## melt-quenched amorphous Si$_{0.91}$Ti$_{0.09}$O$_{1.263}$N$_{0.491}$
ML-DFT (r2SCAN) results
remark: a learned potential made the glass
estimated band gap including tail states: 2.12 eV